Predictions of a model fitted to DFT for materials that may not exist (not first-principles results)

Within ML-r2SCAN+rVV10, the I4/mcm CoSn2(101)/I4/mcm Fe2B(001) interface (remark: this method failed a lab check) is found to have a work of separation of 2.77 J/m². Within ML-r2SCAN+rVV10, the Pm-3n Nb3Au(100)/I4/mmm Ba2HfS4(110) interface (remark: this method failed a lab check) is found to have a work of separation of 1.82 J/m².